Zr2Zn3Ni6As11 (P2_1/c, monoclinic) | ML-r2SCAN+rVV10 | width of hyperbolic range: 0.000 eV
Ti2NbGa5Ni7 (Imm2, orthorhombic) | ML-r²SCAN | width of hyperbolic range: 0.000 eV
Y2ZrN (Cmcm, orthorhombic) | ML-r²SCAN | width of hyperbolic range: 0.000 eV
Ti7C6N (R-3, rhombohedral) | ML-r²SCAN | width of hyperbolic range: 0.000 eV
Zr4Ni9Cu3 (Pmm2, orthorhombic) | ML-r²SCAN | width of hyperbolic range: 0.000 eV
MnIrGe2 (P2_1/m, monoclinic) | ML-r²SCAN | width of hyperbolic range: 0.000 eV
CaYMg5ScSn2 (P4mm) | ML-r²SCAN | width of hyperbolic range: 0.000 eV
Y4ScS5 (I4/mmm, tetragonal) | ML-r²SCAN | width of hyperbolic range: 0.000 eV